Estimated by a model fitted to DFT

Pbcn W₂C(101) on a Pnma BaH₂(011) substrate was studied in ML-estimated r2SCAN+rVV10 (remark: this method failed a lab check: work of separation), where its interface separation energy equals 2.28 J m⁻².